According to ML-r2SCAN, orthorhombic perovskite GaGdO3 has a normal-incidence reflectivity from ε_∞ of 0.124.

According to ML-HSE06, Fr2AcB3Se2O13 [P21] has a normal-incidence reflectivity from ε_∞ of 0.0572.